compound; space group; theory; remark; result
a-Ga–Ge–Si–Se–S (3 at.% Ga, 21 at.% Ge, 6 at.% Si, 11 at.% Se and 59 at.% S); -; ML-HSE06; a learned potential made the glass; estimated gap without tail states 2.9 eV
In₆Mo₃O₁₁Y₁₈(123̄5); R3̄m, no. 166; ML-r2SCAN; -; surface energy 1.2 J/m2